Neither calculated nor measured, every value below is a machine-learned model's estimate of what the named method would find. Some random noise has been added.

With exchange and correlation described by ML-predicted r2SCAN, the interfacial work of separation (both surfaces relaxed, impurity retained by the one that binds it more strongly) for the Pd(001)/Sr-ended SrSnO3(010) (orthorhombic perovskite structure) stack with Cl at a dose of 1.4e15 cm^-2 between the layers (remark: not checked against measurements) is 0.6 J/m².
This section concerns TiN(001) in contact with zinc blende-type SiC(110) across an interface containing 6.5 atoms of Cl per square nanometre (remark: this method failed its lab check), whose interfacial work of separation (both surfaces relaxed, impurity retained by the one that binds it more strongly) in ML-predicted r2SCAN+rVV10 is 0.8 J/m².
With exchange and correlation described by ML-predicted r2SCAN, the work of separation (relaxed, with the impurity staying on whichever surface gives the lower energy) for an overlayer of W(110) on quartz-type SiO2(0001) with 12.2 atoms of Cl per square nanometre at the buried interface (remark: not checked against measurements) is 0.1 J/m2.
If you need the interfacial work of separation for CrB-type TaB(101) covered first with Cl at a coverage of 0.89 ML and then with Au(001) (remark: this method has passed no lab check, and failed one on pairs that react), ML-predicted r2SCAN+rVV10 gives about 0.8 J/m².
Within the ML-predicted r2SCAN+rVV10 approximation, the work of separation for the K(110)/rock salt-type TiN(110) interface after the addition of an amount of S equivalent to 2/3 ML (remark: this method has passed no lab check, and failed one on pairs that react) takes the value 1.3 J/m².
ML-predicted r2SCAN+rVV10 puts the relaxed separation work (lower of the values for leaving the impurity on the film or on the substrate) for Cd(0001) on B-ended ZrB2(0001) (aluminium diboride structure) with 13.5 atoms/nm² of Cr between them (remark: this method has passed no lab check, and failed one on pairs that react) at 3.5 J/m².
What does ML-predicted r2SCAN give for the relaxed separation work of Pd(111) on MoC(10-10) (tungsten carbide structure) with F at a dose of 7.3e14 cm^-2 between them (remark: not checked against measurements)? about 0.65 J/m2.
Modelling the Pb(111)-on-Si-ended caesium chloride-type RuSi(111) interface carrying 10.7 atoms/nm² of S (remark: this method has passed no lab check, and failed one on pairs that react) with ML-predicted r2SCAN+rVV10, one finds that the relaxed work of separation (cost per unit area of detaching the film, with the impurity on the more favourable face) is about 0.73 J/m2.
Turning to Ag(001) on TiN(110) (rock salt structure) with 4.0e14 atoms/cm² of O where the two meet (remark: not checked against measurements), the ML-predicted r2SCAN relaxed separation work amounts to about 0.6 J/m².
For the CoAl(110)/MoB2(01-12) (rhombohedral MoB2 structure) junction incorporating 13.9 S atoms per square nanometre (remark: this method has passed no lab check, and failed one on pairs that react), the ML-predicted r2SCAN+rVV10 relaxed separation work (lower of the values for leaving the impurity on the film or on the substrate) is 2.7 J/m².
[ML-predicted r2SCAN] The relaxed separation work for a layer of Ru(0001) on a substrate of La2SiO5(-101) (X1 oxyorthosilicate structure) with Mg at a coverage of 0.73 ML sandwiched between them (remark: not checked against measurements) is 0.6 J/m².
For the work of separation of In(101) bonded to Mo-ended Mo2B(001) (CuAl2 structure) with N at 0.55 monolayer coverage in between (remark: this method has passed no lab check, and failed one on pairs that react), ML-predicted r2SCAN+rVV10 yields 1.33 J/m2.
For In(101)/ZrC(110) (rock salt structure) with S at a coverage of 1/4 ML between film and substrate (remark: not checked against measurements), the ML-predicted r2SCAN relaxed work of separation is 1.78 J/m².
